These calculated values have been blurred a little, so none is exact

1. HfZrO4 (space group Pc), C on O's site next to La on Hf's site, an ordered alloy: approximate HSE06 (remark: the host may rearrange around C_O–La_Hf(+5); C_O–La_Hf(+5) may not be converged; the host may rearrange around C_O(+6); C_O(+6) may not be converged) binding energy of the complex formed via C_O(+6) + La_Hf(-1) → C_O–La_Hf(+5) 1.92 eV
2. silicon, interstitial F beside a S atom occupying a Si site: approximate HSE06 binding energy associated with S_Si(0) + F_i(+1) → S_Si–F_i(+1) 2.13 eV
3. zinc-blende AlAs (space group F-43m), first-neighbour pair formed by the Si-on-Al substitution and the Si_Al substitutional defect: approximate HSE06 association energy for Si_Al(+1) + Si_Al(+1) → Si_Al–Si_Al(+2) -0.72 eV
4. SiGe, ordered as zinc blende (the real alloy is random), Sn on Ge's site next to interstitial H: approximate HSE06 (remark: Sn_Ge–H_i(+1) can rearrange into a lower defect; Sn_Ge(0) can rearrange into a lower defect) binding energy (positive if they attract) (Sn_Ge(0) + H_i(+1) → Sn_Ge–H_i(+1)) -0.27 eV
5. α-Al2O3 (space group R-3c), nearest-neighbor pair of a Zr_Al substitution and hafnium on the aluminum site: approximate HSE06 charge-neutral pair binding energy 1.72 eV
6. hexagonal La2O3, Si_La substitution paired with Si in place of one La atom: approximate HSE06 pair binding energy (Si_La(-1) + Si_La(+1) → Si_La–Si_La(0)) 0.71 eV
7. 4H-SiC, Sc occupying one Si site immediately neighbouring an interstitial C atom: approximate HSE06 defect-pair binding energy for Sc_Si(-1) + C_i(0) → Sc_Si–C_i(-1) 0.75 eV
8. bulk 2H-MoS2, V_Mo-V_Mo complex: approximate HSE06 (remark: v_Mo–v_Mo can rearrange into a lower defect) pair binding energy at total charge -2 2.4 eV
9. h-BN, N monovacancy next to substitutional C on the B site: approximate HSE06 (remark: C_B–v_N can rearrange into a lower defect) energy released by the reaction C_B(0) + v_N(0) → C_B–v_N(0) 1.75 eV
10. wurtzite BeO, vacancy of Be next to a vacancy of Be: approximate HSE06 (remark: v_Be–v_Be can rearrange into a lower defect) binding energy (positive if they attract) (v_Be(-1) + v_Be(-1) → v_Be–v_Be(-2)) -0.43 eV
11. zinc-blende InP, nearest-neighbor pair of a missing P atom and Zn at an In site: approximate HSE06 binding energy at E_F = the conduction band's bottom 0.06 eV
12. β-Si3N4 (space group P63/m), complex of B at a Si site and C in place of one N atom: approximate HSE06 binding energy (attraction positive) for B_Si(0) + C_N(+1) + h⁺ → B_Si–C_N(+2) 1.38 eV
13. alpha-quartz GeO2 (space group P3121), complex of F replacing an O atom and a Hf atom occupying a Ge site: approximate HSE06 binding energy for E_F pinned at mid-gap 0.38 eV
14. monoclinic HfO2, N on O's site next to interstitial H: approximate HSE06 binding energy (positive if they attract) (N_O(-1) + H_i(+1) → N_O–H_i(0)) 0.68 eV
15. wurtzite GaN, substitutional P on the N site and one Ca atom in place of a host Ga atom on neighbouring sites: approximate HSE06 (remark: Ca_Ga–P_N can rearrange into a lower defect) binding energy (positive if they attract) (Ca_Ga(0) + P_N(0) → Ca_Ga–P_N(0)) -0.01 eV
16. MgO (space group Fm-3m), B on Mg's site next to a vacancy of O: approximate HSE06 (remark: B_Mg–v_O can rearrange into a lower defect) neutral binding energy 0.9 eV